ML estimates for materials that may not exist (not calculations).

triclinic C12H14N2O10U [#2]
functional: ML-PBE0
remark: without LO-TO splitting
top optical phonon: 3496 cm⁻¹

monoclinic ZnP2O6 [#15]
functional: ML-r2SCAN+U
remark: without LO-TO splitting
top optical phonon: 1283 cm⁻¹

TlI3 [C2/m]
functional: ML-r2SCAN+rVV10
remark: without LO-TO splitting
top optical phonon: 137 cm⁻¹

triclinic Ag2Cr2O7 [#2]
functional: ML-r²SCAN
remark: without LO-TO splitting
top optical phonon: 971 cm⁻¹

rhombohedral Sr8Ca18MgO27 [#166]
functional: ML-r2SCANh
remark: without LO-TO splitting
top optical phonon: 543 cm⁻¹

triclinic PtAu2F8 [#2]
functional: ML-r2SCAN+rVV10
remark: without LO-TO splitting
top optical phonon: 619 cm⁻¹

orthorhombic La3In9Ag8Se7S15 [#24]
functional: ML-r²SCAN
remark: without LO-TO splitting
top optical phonon: 335 cm⁻¹

triclinic NiSc2O4 [#2]
functional: ML-r2SCAN+U
remark: without LO-TO splitting
top optical phonon: 653 cm⁻¹